Surrogate-model predictions

Within ML-predicted r²SCAN+rVV10, P4/mmm MnGa(001) on Pnma Co2Si(100) is found to have a work of separation W_sep of 4.78 J/m^2. P4/mmm PdHg(111) grown on Fm-3m Au(100) was studied in ML-predicted r²SCAN+rVV10, where its work of separation W_sep equals 2.3 J/m^2. Fm-3m Pt(100) on Fd-3m Si(111) was studied in ML-predicted r²SCAN+rVV10 (remark: this method failed a lab check: work of separation), where its work of separation W_sep equals 4.36 J/m^2. Fm-3m Cu(110) grown on Pnma Ni2Ge(100) was studied in ML-predicted r²SCAN+rVV10, where its work of separation W_sep equals 3.01 J/m^2. Within ML-predicted r²SCAN+rVV10, P4/mmm CuAu(101) on P63/mmc Ru(0001) is found to have a work of separation W_sep of 3.43 J/m^2. P63/m Nb3Se4(11-20) grown on P42/mnm IrO2(101) was studied in ML-predicted r²SCAN+rVV10, where its work of separation W_sep equals 1.73 J/m^2. Within ML-predicted r²SCAN+rVV10, P4/mmm CuAu(101) grown on R-3m Bi2Te3(0001) (remark: this method failed a lab check: work of separation) is found to have a work of separation W_sep of 0.77 J/m^2. P21/c Pd7Se2(10-1) grown on Cmcm VB(010) was studied in ML-predicted r²SCAN+rVV10, where its work of separation W_sep equals 4.3 J/m^2. Within ML-predicted r²SCAN+rVV10, P4/mmm SrNb4O6(001) grown on I-4 ZnGa2Te4(100) (remark: this method failed a lab check: work of separation) is found to have a work of separation W_sep of 0.88 J/m^2. Pmmn RuB2(110) grown on Im-3m Mo(110) was studied in ML-predicted r²SCAN+rVV10, where its work of separation W_sep equals 5.16 J/m^2. Im-3m Mo(110) grown on I4mm BaSrTi2O6(100) [perovskite (110)] was studied in ML-predicted r²SCAN+rVV10 (remark: this method failed a lab check: work of separation), where its work of separation W_sep equals 1.92 J/m^2. Fm-3m PrH2(111) grown on P63/mcm Hf5Al3N(0001) was studied in ML-predicted r²SCAN+rVV10, where its work of separation W_sep equals 2.07 J/m^2. Within ML-predicted r²SCAN+rVV10, P63mc ZnO(10-10) grown on P-3m1 Ag2BaS2(10-11) is found to have a work of separation W_sep of 0.8 J/m^2. Within ML-predicted r²SCAN+rVV10, Fd-3m Bi2Ir2O7(110) grown on Cmc21 BaMgF4(010) (remark: this method failed a lab check: work of separation) is found to have a work of separation W_sep of 0.73 J/m^2. Pm-3m FeCo(110) grown on Im-3m Ta(110) was studied in ML-predicted r²SCAN+rVV10, where its work of separation W_sep equals 5.23 J/m^2. I4/mmm TaNi2(001) grown on I-4 ZnGa2Te4(001) was studied in ML-predicted r²SCAN+rVV10 (remark: this method failed a lab check: work of separation), where its work of separation W_sep equals 2.25 J/m^2. Within ML-predicted r²SCAN+rVV10, Fddd TiGe2(010) grown on P-3m1 BaMg2Bi2(0001) (remark: this method failed a lab check: work of separation) is found to have a work of separation W_sep of 1.25 J/m^2. Within ML-predicted r²SCAN+rVV10, Pna21 ZnSiN2(010) grown on Pnna GeAsSe(001) is found to have a work of separation W_sep of 0.6 J/m^2. Within ML-predicted r²SCAN+rVV10, Fddd BaAu2P4(011) grown on R-3m CdCl2(0001) is found to have a work of separation W_sep of 0.24 J/m^2. P21/c NdS2(010) grown on I-42m Cu2CdSnS4(001) was studied in ML-predicted r²SCAN+rVV10, where its work of separation W_sep equals 0.81 J/m^2. I4/mmm TiAl3(001) grown on I4/mcm Mo2B(101) was studied in ML-predicted r²SCAN+rVV10, where its work of separation W_sep equals 4.44 J/m^2. Within ML-predicted r²SCAN+rVV10, P-421c Pd4S(100) grown on F-43m GaAs(110) (remark: this method failed a lab check: work of separation) is found to have a work of separation W_sep of 2.05 J/m^2. Within ML-predicted r²SCAN+rVV10, CoAl(110) on W5Si3(101) (W5Si3 structure) (remark: this method has passed no lab check, and failed one on pairs that react) is found to have a work of separation W_sep of 3.99 J/m^2. Within ML-predicted r²SCAN+rVV10, Ir(001) on Y-ended YB2(0001) (aluminium diboride structure) (remark: this method has passed no lab check, and failed one on pairs that react) is found to have a work of separation W_sep of 5.28 J/m^2. Be(0001) on Sr-ended SrHfO3(010) (orthorhombic perovskite structure) was studied in ML-predicted r²SCAN+rVV10 (remark: this method failed a lab check: a work of adhesion's change between two substrates), where its work of separation W_sep equals 1.01 J/m^2. Ag(111) on CoSi(110) (FeSi structure) was studied in ML-predicted r²SCAN+rVV10 (remark: this method has passed no lab check, and failed one on pairs that react), where its work of separation W_sep equals 2.07 J/m^2. Within ML-predicted r²SCAN+rVV10, Pm-3m VTc(100) grown on Pmn21 AgCd2GaS4(100) (remark: this method failed a lab check: work of separation) is found to have a work of separation W_sep of 2.89 J/m^2. Within ML-predicted r²SCAN+rVV10, an In(101)/SnO2(100) (rutile type) stack (remark: this method failed a lab check: a work of adhesion's change between two substrates) is found to have a work of separation W_sep of 1.01 J/m^2. P63/mmc Ru(0001) on Pm-3m FeNi3(100) was studied in ML-predicted r²SCAN+rVV10, where its work of separation W_sep equals 5.04 J/m^2. I41/a BaMoO4(001) grown on Fdd2 Sr3P4(110) was studied in ML-predicted r²SCAN+rVV10, where its work of separation W_sep equals 0.85 J/m^2. P63/mmc Co(10-10) on P-3m1 Sm2O2S(0001) was studied in ML-predicted r²SCAN+rVV10 (remark: this method failed a lab check: work of separation), where its work of separation W_sep equals 1.63 J/m^2. Pnma Co2Si(100) on Fm-3m TaC(100) was studied in ML-predicted r²SCAN+rVV10, where its work of separation W_sep equals 4.35 J/m^2.